compound; symmetry; system; method; remark; result
Ir₂W; Pnma; -; ML-r2SCAN; -; energy of formation -0.34 eV/atom
V4Si; Pmn21; (010) surface; ML-r2SCAN; -; adsorption energy of O by r2SCAN -2.95 eV
Pm-3m YAg(111) on F-43m GaSb(111)B, fit 2; -; -; ML-r2SCAN+rVV10 with HSE06 band edges; this method failed a lab check; electron barrier 0.49 eV
(111)-oriented DyS surface; Fm3̄m; -; ML-RPBE; -; adsorption energy of N by RPBE -0.75 eV